Estimates, from a fitted model

# ML-estimated enthalpy of formation from the elements [eV/atom]; ML-estimated coefficient of thermal expansion [10⁻⁶/K]
OsC 0.12 4.4
HfAl0.99Zn2.01 -0.40 13.1
Pb11Co4 0.10 19.4
IrNi2 0.00 10.0
ZnH6SeO7 -1.11 21.8
BaSb -1.13 15.8
Li13O4 -1.40 30.5
Cu2S5 -0.11 14.4
TbKF4 -4.01 18.6
Al4CS4 -1.10 6.5
TbH3 -0.63 13.2
BiErTe -1.06 14.2
Na8ZrMo6O24 -2.26 20.6
Bi3C5O12 -1.30 19.1
CoZn -0.11 14.5
NdH6Ga -0.23 17.7